Surrogate-model predictions

ML-estimated r2SCAN+rVV10 run on CuAl(10-1) [C2/m] on PrOCl(001) [P4/nmm] (remark: this method failed a lab check: work of separation) finished: work of separation = 0.45 J/m²
ML-estimated r2SCAN+rVV10 run on Ti2InN(10-10) [P6_3/mmc] on GdVO4(100) [I4_1/amd] (remark: this method failed a lab check: work of separation) finished: work of separation = 0.99 J/m²
ML-estimated r2SCAN+rVV10 run on YSi(010) [Cmcm] on TlI(010) [Cmcm] (remark: this method failed a lab check: work of separation) finished: work of separation = 0.74 J/m²
ML-estimated r2SCAN+rVV10 run on CaF2(111) [Fm-3m] on FeF2(001) [P4_2/mnm] finished: work of separation = 0.91 J/m²
ML-estimated r2SCAN+rVV10 run on HoMg(100) [Pm-3m] on Ir3Ge7(110) [Im-3m] finished: work of separation = 3.3 J/m²
ML-estimated r2SCAN+rVV10 run on TaC(100) [Fm-3m] on NaLuS2(10-14) [R-3m] (remark: this method failed a lab check: work of separation) finished: work of separation = 0.71 J/m²
ML-estimated r2SCAN+rVV10 run on I4/mcm Ni2B(101) on Pnma CsPbBr3(010) (remark: this method failed a lab check: work of separation) finished: work of separation = 1.17 J/m²
ML-estimated r2SCAN+rVV10 run on Fd-3m LuRh2(110) on Fd-3m C(100) (remark: this method failed a lab check: work of separation) finished: work of separation = 3.92 J/m²
ML-estimated r2SCAN+rVV10 run on interface between La(111) and tugarinovite-type WO2(100) (remark: this method has passed no lab check, and failed one on pairs that react) finished: work of separation = 2.24 J/m²
ML-estimated r2SCAN+rVV10 run on TiGa3(112) [I4/mmm] on BiVO4(010) [C2/c] (remark: this method failed a lab check: work of separation) finished: work of separation = 1.49 J/m²
ML-estimated r2SCAN+rVV10 run on Fm-3m LiI(100) on Fddd Sc2Te3(001) finished: work of separation = 0.29 J/m²
ML-estimated r2SCAN+rVV10 run on interface between Na(110) and antifluorite-type Li2O(111) (remark: this method failed a lab check: a work of adhesion's change between two substrates) finished: work of separation = 0.24 J/m²
ML-estimated r2SCAN+rVV10 run on interface between Zn(0001) and calcium hexaboride-type YB6(111) (remark: this method has passed no lab check, and failed one on pairs that react) finished: work of separation = 1 J/m²
ML-estimated r2SCAN+rVV10 run on R-3m NaTmS2(0001) on Pnma SrIn2O4(100) finished: work of separation = 1.03 J/m²
ML-estimated r2SCAN+rVV10 run on TiS2(0001) [P-3m1] on CuGaO2(01-12) [R-3m] finished: work of separation = 0.53 J/m²
ML-estimated r2SCAN+rVV10 run on Co(100) [Fm-3m] on SrSb2O6(11-20) [P-31m] (remark: this method failed a lab check: work of separation) finished: work of separation = 2.33 J/m²
ML-estimated r2SCAN+rVV10 run on TiRe(100) [Pm-3m] on YCuS2(100) [Pnma] (remark: this method failed a lab check: work of separation) finished: work of separation = 1.98 J/m²
ML-estimated r2SCAN+rVV10 run on YScO3(100) [Pnma] on CaSnO3(10-14) [R-3] finished: work of separation = 2.31 J/m²
ML-estimated r2SCAN+rVV10 run on AlGaN2(010) [Pmc2_1] [wurtzite (10-10)] on BiVO4(110) [C2/c] finished: work of separation = 1.04 J/m²
ML-estimated r2SCAN+rVV10 run on interface between K(110) and Sn-terminated 211 MAX-type Ti2SnC(0001) (remark: this method has passed no lab check, and failed one on pairs that react) finished: work of separation = 1.32 J/m²
ML-estimated r2SCAN+rVV10 run on Ni3Se2(10-11) [R32] on TiO2(100) [P4_2/mnm] (remark: this method failed a lab check: work of separation) finished: work of separation = 0.5 J/m²
ML-estimated r2SCAN+rVV10 run on Nb3Sn(110) [Pm-3n] on W(110) [Pm-3n] finished: work of separation = 6.22 J/m²
ML-estimated r2SCAN+rVV10 run on interface between Cu(001) and B-type pentoxide-type Ta2O5(110) (remark: this method failed a lab check: a work of adhesion's change between two substrates) finished: work of separation = 1.09 J/m²
ML-estimated r2SCAN+rVV10 run on AgCoO2(0001) [P6_3/mmc] on C(110) [Fd-3m] finished: work of separation = 2.4 J/m²
ML-estimated r2SCAN+rVV10 run on TaRu(110) [P4/mmm] on Nb3S4(11-20) [P6_3/m] finished: work of separation = 2.41 J/m²
ML-estimated r2SCAN+rVV10 run on Be(0001) [P6_3/mmc] on Cu2ZnSiS4(010) [Pmn2_1] (remark: this method failed a lab check: work of separation) finished: work of separation = 0.81 J/m²
ML-estimated r2SCAN+rVV10 run on Pm-3m AuZn(110) on Fm-3m TiC(100) finished: work of separation = 2.12 J/m²
ML-estimated r2SCAN+rVV10 run on MgAg(111) [Pm-3m] on RbSmO2(0001) [R-3m] (remark: this method failed a lab check: work of separation) finished: work of separation = 0.36 J/m²
ML-estimated r2SCAN+rVV10 run on interface between Ag(111) and MnP-type PtSi(210) (remark: this method has passed no lab check, and failed one on pairs that react) finished: work of separation = 1.96 J/m²
ML-estimated r2SCAN+rVV10 run on P-3m1 PtTe2(0001) on F-43m CdS(111)A (remark: this method failed a lab check: work of separation) finished: work of separation = 0.43 J/m²
ML-estimated r2SCAN+rVV10 run on interface between Sr(001) and C-terminated tungsten carbide-type WC(0001) (remark: this method has passed no lab check, and failed one on pairs that react) finished: work of separation = 3.06 J/m²
ML-estimated r2SCAN+rVV10 run on LuRh2(110) [Fd-3m] on Bi2Sn2O7(110) [Fd-3m] (remark: this method failed a lab check: work of separation) finished: work of separation = 2.61 J/m²